These calculated values have been blurred a little, so none is exact

[approximate HSE06] monoclinic HfO2 (space group P21/c), N on O's site next to a vacancy of O: pair binding energy (isolated defects minus complex) for (N_O–Va_O)^{×} formed from N_O′ + Va_O^{•} = 0.8 eV